Ga₂AsSb(110)–ScIr interface
functional: ML-r²SCAN
interface energy: 0.46 J/m²

trigonal NaLiSO₄ (P31c)
functional: ML-r²SCAN
electronic permittivity by r2SCAN: 2.16

trigonal Er₃Si₂Ni₁₂Au₉ (P3m1)
functional: ML-r²SCAN
remark: 4f levels left out
predicted band gap: 0.00 eV

cubic Ca₃SnO(110) deposited on orthorhombic FeSe₂(010)
functional: ML-r²SCAN+rVV10
remark: this method failed a lab check
work of separation: 1.37 J/m²

tetragonal LaCuCd₂ (I4/mmm)
functional: ML-r²SCAN
predicted band gap: 0.00 eV

Cs6Ba3Ti2PtSe15 (P-1), (001) surface
functional: ML-r²SCAN
ionization energy: 3.84 eV

tetragonal BaMgSbF (P4/nmm)
functional: ML-r²SCAN
mean electron effective mass: 0.35 m_e

cubic Ti₃N₄(611) (I-43d), from the bulk band edges
functional: ML-r²SCAN
ionization energy: 4.26 eV

orthorhombic CuAsS (Pnma)
functional: ML-HSE
predicted band gap: 0.54 eV

orthorhombic RbLiSe₃ (Cmc2₁)
functional: ML-r²SCAN+rVV10
hole mass: 1.69 m_e

cubic Sc₅Nb₇SnGe (F-43m)
functional: ML-r²SCAN
shear modulus: 28.9 GPa

triclinic InBi₃O₆ (P-1), In-site Nd
functional: ML-r²SCAN with HSE06 band edges
remark: further charges may be stable; 4f levels left out
transition level above valence band (+1/0): 0.63 eV

tetragonal Si₆Ag₂Hg₈Se₃S₆ (P4/nmm)
functional: ML-r²SCAN+rVV10
formation energy: -0.24 eV/atom

bilayer CdI2O6
functional: ML-r²SCAN+rVV10
remark: this method failed a lab check
work of separation: 0.789 J/m²

non-crystalline hafnium zirconium silicon oxynitride (Zr/(Hf+Zr+Si) = 0.39, Si/(Hf+Zr+Si) = 0.13, N/(N+O) = 0.47)
functional: ML-r²SCAN with HSE06's shift
remark: a learned potential made the glass; this method failed a lab check
predicted Tauc gap: 3.29 eV

amorphous Al₂O₃ with a SiIr metal gate
functional: ML-r²SCAN
remark: a learned potential made the glass
unrelaxed work of separation: 1.64 J/m²

hexagonal Ru (P6₃/mmc), W in dilute solid solution
functional: ML-r²SCAN
heat of solution from its element: -0.19 eV

orthorhombic MgGeN₂(100)/hexagonal Al₅C₃N(0001) junction
functional: ML-r²SCAN+rVV10 with HSE06 band edges
valence offset (film less substrate): -0.99 eV

non-crystalline Al₀.₇₃Si₀.₁₁Te₀.₀₈Ge₀.₀₈O₁.₆₄
functional: ML-r²SCAN
remark: a learned potential made the glass
static dielectric constant: 8.6

α-Ga₂O₃(0001)–TiAl₂ interface
functional: ML-r²SCAN
interface energy: -3.07 J/m²

tetragonal K₂CoCl₄ (P4/mmm), Kᵢ diffusion, ion charge: 1, path: the easiest
functional: ML-HSE06 on a learned potential's paths
migration barrier: 0.26 eV

rhombohedral Si₅O(PO₄)₆ (R-3)
functional: ML-r²SCAN+rVV10
mean electron effective mass: 0.56 m_e

tetragonal CaMoO₄(001) deposited on MgCu2-type ScNi₂(110)
functional: ML-r²SCAN+rVV10
remark: this method failed a lab check
work of separation: 2.23 J/m²

non-crystalline magnesium boron aluminum oxynitride (B/(Mg+B+Al) = 0.32, Al/(Mg+B+Al) = 0.31, N/(N+O) = 0.25)
functional: ML-r²SCAN
remark: a learned potential made the glass
static dielectric constant: 8.1